crystal & symmetry & method & result \\
\hline
SmSbO$_{4}$ & C2/c, no. 15 & ML-r²SCAN & zero-point energy 67.0 meV atom⁻¹ \\
Ba$_{3}$OPo$_{2}$ & C2/c, no. 15 & ML-r2SCAN+rVV10 & DOS effective mass m*$_{DOS}$ (holes) 2.03 m₀ \\
NiZr$_{2}$HfO & P4/mmm, no. 123 & ML-r²SCAN & Fermi-level spin polarization -1 % \\
Co$_{2}$Hf$_{2}$Ca$_{4}$Te$_{13}$ & P2$_{1}$/m, no. 11 & ML-r2SCAN+rVV10 & lowest bare plasma energy over all polarisations 0.31 eV \\